Compound, Symmetry, Theory, Result
ScZn3AlTi3O12, R-3, ML-HSE06 hybrid DFT, high-frequency dielectric constant ε∞ 4.6
La3PO7, C2221, ML-HSE06 hybrid DFT, high-frequency dielectric constant ε∞ 3.8
cubic ordered Al0.5In3.5GeSe4, Pa-3, ML-HSE06 hybrid DFT, high-frequency dielectric constant ε∞ 8
orthorhombic BaDyFe2O5, Pmma, ML-HSE06 hybrid DFT, high-frequency dielectric constant ε∞ 4.9
trigonal Sr2TaAlGeO8, P-3, ML-r²SCANh, high-frequency dielectric constant ε∞ 3.5
monoclinic potassium ditellurite (K2Te2O5), P21/c, ML-r2SCAN meta-GGA, r2SCAN electronic dielectric constant 3.3
tetragonal AGS (AgGaS2), I-42d, ML-r2SCAN meta-GGA, high-frequency dielectric constant ε∞ 6.3
monoclinic EuHgGaTiO6, Pc, ML-r²SCANh, high-frequency dielectric constant ε∞ 5.5
tetragonal ordered K0.25Li0.75GaGeS4, P-4m2, ML-r2SCAN meta-GGA, high-frequency dielectric constant ε∞ 4.5
rhombohedral CdSiBiO5, R3, ML-r2SCAN meta-GGA, high-frequency dielectric constant ε∞ 4.9
cubic YNiBi, F-43m, ML-r2SCAN meta-GGA, high-frequency dielectric constant ε∞ 20
rhombohedral Tl2MgSnO6, R3, ML-r2SCAN meta-GGA, high-frequency dielectric constant ε∞ 5.3
LiPr4IrO8, Cmmm, ML-HSE06 hybrid DFT, high-frequency dielectric constant ε∞ 4.7
Pb2YAsO6, C2/c, ML-HSE06 hybrid DFT, high-frequency dielectric constant ε∞ 4.8
monoclinic BiFeCl4, C2/m, ML-r2SCAN meta-GGA, high-frequency dielectric constant ε∞ 4.2
triclinic CuAgGe2P2S9, P-1, ML-r2SCAN meta-GGA, r2SCAN electronic dielectric constant 5.9
orthorhombic K3VGa6O13, Pnma, ML-HSE06 hybrid DFT, high-frequency dielectric constant ε∞ 2.9
Ni2Sc2O5, Cmc21, ML-HSE06 hybrid DFT, high-frequency dielectric constant ε∞ 4.4
trigonal CaMg2P2, P-3m1, ML-r2SCAN meta-GGA, high-frequency dielectric constant ε∞ 7.0
SrCu2S2, P-3m1, ML-r2SCAN meta-GGA, r2SCAN electronic dielectric constant 7.3
monoclinic ZnMnCr2F8, C2/m, ML-r²SCAN+U and HSE06, high-frequency dielectric constant ε∞ 2.3
orthorhombic Na2SnSe2S, Cmc21, ML-r²SCAN and r²SCAN+rVV10, high-frequency dielectric constant ε∞ 4.5
TlCrNb2O7, P2/c, ML-r²SCAN+U and HSE06, high-frequency dielectric constant ε∞ 4.9
rhombohedral ZrCoNiB2O7, R-3, ML-r²SCAN+U and HSE06, high-frequency dielectric constant ε∞ 3.7